# Predictions of a model fitted to DFT for real and hypothetical materials (not simulated directly)

[ML-DFT (r2SCAN)] Co₂SrP₂ [I4/mmm, #139]: degree of spin polarization of the current = 29 %
[ML-DFT (r2SCAN)] Ni₈GaYCaP₈ [Cmc2₁, #36]: degree of spin polarization of the current = 14 %
[ML-DFT (r2SCAN)] FeOs14Rh [Amm2]: degree of spin polarization of the current = -1 %
[ML-DFT (r2SCAN)] CaZrTi10Fe10Pd6 [P1]: degree of spin polarization of the current = 28 %
[ML-DFT (r2SCAN)] Zn₃NiZr₂ [R3̄m, #166]: degree of spin polarization of the current = 1 %
[ML-DFT (r2SCAN)] RuCoPd [Imma, #74]: degree of spin polarization of the current = 1 %
[ML-DFT (r2SCAN)] Cu₈MnCa₃ [R3m, #160]: degree of spin polarization of the current = 3 %
[ML-r²SCAN+rVV10] Cu₂PI [R3̄m, #166]: degree of spin polarization of the current = 5 %
[ML-DFT (r2SCAN)] Ni₅InP₂ [Immm, #71]: degree of spin polarization of the current = 14 %
[ML-DFT (r2SCAN)] Co₂AcAs₂ [I4/mmm, #139]: degree of spin polarization of the current = 33 %
[ML-DFT (r2SCAN)] AuIrNiCr₃Al₃ [P4/nmm, #129]: degree of spin polarization of the current = 2 %
[ML-DFT (r2SCAN)] FeRh4Ga2Si [P4/mmm]: degree of spin polarization of the current = 50 %
[ML-DFT (r2SCAN)] Al2Zn2Ga2Fe19 [Cm]: degree of spin polarization of the current = 81 %
[ML-DFT (r2SCAN)] InCu₄Hf [P6₃mc, #186]: degree of spin polarization of the current = 0 %
[ML-DFT (r2SCAN)] Ni₃Y₄ [P1̄, #2]: degree of spin polarization of the current = 2 %
[ML-DFT (r2SCAN)] Co₃MoC [Pm3̄m, #221]: degree of spin polarization of the current = 9 %